Sr2MnTe3 (P3m1) by ML-r2SCAN+rVV10 shifted to the HSE06 gap -> 589 nm absorption coefficient due to k-conserving transitions 0.0 per μm
Ca2IWO6 (C2/m) by ML-r2SCAN+U shifted to the HSE06 gap -> 589 nm absorption coefficient due to k-conserving transitions 0.4 per μm
LaTbSe3 (Cmcm) by ML-r2SCAN+rVV10 shifted to the HSE06 gap -> 589 nm absorption coefficient due to k-conserving transitions 1.8 per μm
Sr3NiO4 (I-43m) by ML-r2SCAN+U shifted to the HSE06 gap -> 589 nm absorption coefficient due to k-conserving transitions 0.0 per μm